Rough figures, taken from calculations and perturbed at random

formula & space group & system & method & E_C − ε(0/-1) [eV] \\
\hline
beta-Si3N4 & P63/m & Al on Si's site & approximate HSE06 & 4.98 \\